formula & space group & functional & efficiency of an ideal solar cell 0.5 μm thick by direct absorption [%] \\
\hline
Mg$_{4}$B$_{2}$O$_{8}$ & P$\bar{1}$ & ML-r2SCAN shifted to the HSE06 gap & 0 \\
Ba$_{3}$Se$_{2}$O$_{6}$I$_{2}$ & C2/c & ML-r2SCAN shifted to the HSE06 gap & 0 \\
AgScSeS & R$\bar{3}$m & ML-r2SCAN shifted to the HSE06 gap & 10 \\
Cs2LiBiCl6 & Fm-3m & ML-r2SCAN+rVV10 shifted to the HSE06 gap & 0 \\
RbK2SmV2O8 & P-3m1 & ML-r2SCAN shifted to the HSE06 gap & 0 \\
C$_{2}$HN$_{3}$PbSe & Pbca & ML-r2SCAN shifted to the HSE06 gap + SOC & 13 \\
Mo$_{5}$O$_{10}$P$_{2}$ & P$\bar{1}$ & ML-r2SCAN+U shifted to the HSE06 gap & 8 \\
HgTlCsCl$_{4}$ & P31m & ML-r2SCAN+rVV10 shifted to the HSE06 gap & 0 \\
SrPd(BO3)2 & R-3 & ML-r2SCAN shifted to the HSE06 gap & 2 \\
PtSrAg$_{2}$O$_{4}$ & P2/m & ML-r2SCAN shifted to the HSE06 gap & 10 \\
RbCl$_{2}$ & I4$_{1}$/a & ML-r2SCAN+rVV10 shifted to the HSE06 gap & 0 \\
SiBiNO$_{5}$ & Pbcn & ML-r2SCAN shifted to the HSE06 gap & 0 \\
K$_{3}$EuGe$_{3}$O$_{10}$H$_{2}$ & Pnma & ML-r2SCAN shifted to the HSE06 gap & 0 \\
W$_{2}$Na$_{2}$O$_{7}$ & P$\bar{1}$ & ML-r2SCAN+rVV10 shifted to the HSE06 gap & 0 \\
GaMnHgF$_{6}$ & Imma & ML-r2SCAN shifted to the HSE06 gap & 4 \\
NpSr$_{2}$RbO$_{6}$ & C2/m & ML-r2SCAN shifted to the HSE06 gap + SOC & 3 \\
SrLiAsO$_{4}$ & Fddd & ML-r2SCAN shifted to the HSE06 gap & 0 \\
InMgBaF$_{7}$ & P2$_{1}$/c & ML-r2SCAN+U shifted to the HSE06 gap & 0 \\
LiN$_{3}$H$_{8}$ & C222$_{1}$ & ML-r2SCAN+rVV10 shifted to the HSE06 gap & 0 \\
HgKIF$_{2}$ & P2$_{1}$/m & ML-r2SCAN+rVV10 shifted to the HSE06 gap & 3 \\
Cs$_{2}$Ga$_{2}$O$_{7}$H$_{6}$ & Aea2 & ML-r2SCAN shifted to the HSE06 gap & 0 \\
IrVSe$_{2}$O$_{8}$ & C2/m & ML-r2SCAN+U shifted to the HSE06 gap & 9 \\
H$_{23}$PbC$_{23}$N$_{3}$O$_{5}$ & Cm & ML-r2SCAN+rVV10 shifted to the HSE06 gap & 0 \\
PbSnMn$_{6}$Cl$_{16}$ & C2/m & ML-r2SCAN+U+rVV10 shifted to the HSE06 gap & 0 \\